At the ML-r²SCAN+rVV10 level, C2/m BiS2(10-1) on Cmcm SnSe(010) (remark: this method failed a lab check) shows a W_sep of 0.5 J/m².
At the ML-r²SCAN+rVV10 level, P-6m2 WN(0001) on R-3m Sb(0001) (remark: this method failed a lab check) shows a W_sep of 2.2 J/m².